Estimated by a model fitted to DFT

- TiAl(110) [P4/mmm]/CaO₂(001) [I4/mmm] junction: ML-estimated r²SCAN+rVV10 (remark: this method failed a lab check: work of separation) W_sep 8.03 J m⁻²
- NbN(101̄0) [P6̄m2]/TiW(100) [Fd3̄m] [bcc (100)] junction: ML-estimated r²SCAN+rVV10 W_sep 3.69 J m⁻²
- LaTaO₄(001) [P2₁/c]/LiBr(110) [Fm3̄m] junction: ML-estimated r²SCAN+rVV10 W_sep 0.87 J m⁻²
- I-4 ZnAl2Se4(100) on I-42m Cu2HgGeS4(001): ML-estimated r²SCAN+rVV10 W_sep 0.28 J m⁻²
- Ti₆O(101̄0) [P3̄1c]/GaN(101̄0) [P6₃mc] junction: ML-estimated r²SCAN+rVV10 (remark: this method failed a lab check: work of separation) W_sep 3.61 J m⁻²
- Ti₂O₃(0001) [R3̄c]/LaN(100) [Fm3̄m] junction: ML-estimated r²SCAN+rVV10 (remark: this method failed a lab check: work of separation) W_sep 2.23 J m⁻²
- PaIr₃(100) [Pm3̄m]/PrCd(111) [Pm3̄m] junction: ML-estimated r²SCAN+rVV10 W_sep 4.06 J m⁻²
- PtCoO₂(011̄2) [R3̄m]/RbLaSe₂(101̄4) [R3̄m] junction: ML-estimated r²SCAN+rVV10 (remark: this method failed a lab check: work of separation) W_sep 0.89 J m⁻²
- I4/mmm TiAl3(001) on I4/mmm BaO2(001): ML-estimated r²SCAN+rVV10 (remark: this method failed a lab check: work of separation) W_sep 4.58 J m⁻²
- Ni(001) on BeAl2O4(100) (olivine structure): ML-estimated r²SCAN+rVV10 (remark: this method failed a lab check: a work of adhesion's change between two substrates) W_sep 1.85 J m⁻²
- Pm-3m TbZn(100) on P63/mmc Sr(10-10): ML-estimated r²SCAN+rVV10 W_sep 1.39 J m⁻²
- HoHg(111) [Pm3̄m]/Bi₄Se₃(0001) [R3̄m] junction: ML-estimated r²SCAN+rVV10 W_sep 2.55 J m⁻²